Machine-learning estimates, not calculations

With estimated r²SCAN+rVV10, we obtain for the P4₁2₁2 TeO₂ (110)/C2/m Zn₂V₂O₇ (110) interface an interface separation energy of 0.76 J/m2.
Calculations on the R-3m Bi (01-12)/Fm-3m Rb₂Se (111) interface with estimated r²SCAN+rVV10 (remark: this method failed a lab check: work of separation) yield an interface separation energy of 0.25 J/m2.